Surrogate-model predictions

Q: What does ML-predicted r²SCAN+rVV10 give for La(111) on corundum-type Ga₂O₃(0001) (remark: this method failed a lab check: a work of adhesion's change between two substrates)?
A: The work of separation W_sep is 2.52 J/m².

Q: What does ML-predicted r²SCAN+rVV10 give for RbLaO₂(10-14) covered by HoRh(100) (remark: this method failed a lab check: work of separation)?
A: The work of separation W_sep is 1.19 J/m².